Output of a DFT surrogate for materials that may not exist (not calculations).

Au1 Ga1 Te2 (#121), Ga diffusion via vacancies, ion charge: -2, path: the easiest by ML-r2SCAN+rVV10 on a learned potential's paths -> migration barrier 1.13 eV
Ba3Ga2O6 (I4/mmm), Ba migration by the vacancy mechanism, charge: 2, path: the easiest by ML-r2SCAN on a learned potential's paths -> migration barrier 1.51 eV